According to ML-r2SCAN meta-GGA, Sr₃Gd₂Lu₄AsO₁₁ (11-1) [P-1] has an ionisation energy of 3.18 eV.

At the ML-r2SCAN meta-GGA level, C₁₉H₂₅NO₈ (010) [P1] shows an ionisation energy of 5.43 eV.

At the ML-r2SCAN meta-GGA level, ordered MgTe₀.₇₅S₀.₂₅ (11-20) [P3m1] shows an ionisation energy of 6.00 eV.

At the ML-r2SCAN+rVV10 level, the (0001) surface of TlScTe2 [P63/mmc] shows an ionisation energy of 3.60 eV.

According to ML-r2SCAN+U+rVV10, YLuCuHO₄ (101) [C2/m] has an ionisation energy of 4.92 eV.

According to ML-r2SCAN meta-GGA, BeAl₂SiN₄ (211) [I-42m] has an ionisation energy of 5.30 eV.

At the ML-r2SCAN+rVV10 level, W₃S₂Se₄ (001) [Cmcm] shows an ionisation energy of 5.35 eV.

At the ML-r2SCAN+rVV10 level, the (102) surface of ZnIn3SnN5 [P21] shows an ionisation energy of 5.35 eV.

At the ML-r2SCAN+D4 level, Dy₃PSe₃ (100) [Pnma] (remark: 4f levels left out) shows an ionisation energy of 5.20 eV.

At the ML-r2SCAN meta-GGA level, Sc₂SiI₂ (11-20) [R-3m] shows an ionisation energy of 4.57 eV.

According to ML-r2SCAN+rVV10, NaW₂(PO₄)₃ (11-20) [R-3c] has an ionisation energy of 5.60 eV.

According to ML-r2SCAN meta-GGA, the (010) surface of C14H16O2Pd [C2221] has an ionisation energy of 4.80 eV.

According to ML-r2SCAN meta-GGA, KAlAs₂S₅ (01-2) [P1] has an ionisation energy of 5.38 eV.

At the ML-r2SCAN meta-GGA level, the (11-20) surface of Ba4PtO6 [R-3c] shows an ionisation energy of 2.67 eV.

At the ML-r2SCAN meta-GGA level, the (100) surface of CuSc2IrO6 [P21/c] shows an ionisation energy of 4.76 eV.

At the ML-r2SCAN meta-GGA level, BaNbSbO₆ (10-12) [P-31c] shows an ionisation energy of 6.80 eV.